| compound | space group | method | DOS at EF [per eV per atom] |
|---|---|---|---|
| Ba6Al2Cu4BW6Au2 | I4/mmm, No. 139 | ML-DFT (r2SCAN) | 0.464 |
| SrLaAl3 | Imma | ML-DFT (r2SCAN) | 0.465 |
| InHfSeS | R-3m, No. 166 | ML-DFT (r2SCAN) | 0.343 |
| Sc28Zn7Cu8Mo3S18 | P3m1 | ML-DFT (r2SCAN) | 0.444 |